Predictions of a model fitted to DFT for known or invented materials

GaSF [P3m1, trigonal] by ML-r2SCAN+rVV10 -> shear modulus 22.5 GPa
CaSc6Zn2Cu3O18 [P-1] by ML-HSE06 -> estimated band gap 1.06 eV
SrSnZr<sub>2</sub>O<sub>6</sub> [R3, rhombohedral] by ML-r2SCAN -> formation energy -3.10 eV/atom
ZnFe2(PO4)2 [C2/c] by ML-r2SCAN+U and HSE06 -> electronic permittivity 2.97
Ti<sub>2</sub>Ag<sub>3</sub> [I4/mmm, tetragonal], (103) facet by ML-r2SCAN+rVV10 -> work function 4.07 eV
MgMo<sub>2</sub>O<sub>4</sub> [Fd-3m, cubic], (100) facet by ML-r2SCAN -> surface energy 1.70 J/m2
TaB<sub>2</sub>(10-12) (P6/mmm) on top of NiO(100) (Fm-3m) by ML-r2SCAN+rVV10 (remark: this method failed a lab check) -> work of separation 2.93 J/m²
Ba<sub>2</sub>InGaO<sub>5</sub> [Imma, orthorhombic], magnesium incorporated on the gallium sublattice by ML-HSE06 (remark: further charges may be stable) -> transition level above valence band (+1/0) 0.01 eV